Machine-learning estimates, not calculations

ML-predicted HSE06 predicts that the (V_Si + Coᵢ) complex in 4H-SiC has an E_bind for Fermi energy at mid-gap (energy released on pairing) of 3.42 eV.
ML-estimated HSE06 predicts that the (C_In + Re_Ga) complex in CuAu-type In₀.₅Ga₀.₅As (ordered alloy structure) has an E_bind for Fermi energy at the conduction band edge (energy released on pairing) of 0.19 eV.